Surrogate-model predictions

The Li_Zr substitutional defect immediately neighbouring one Nb atom in place of a host Zr atom in monoclinic ZrO2 [P21/c] was studied in ML-estimated HSE06, where its pair binding energy (Li_Zr(0) + Nb_Zr(+1) → Li_Zr–Nb_Zr(+1)) equals 0.24 eV.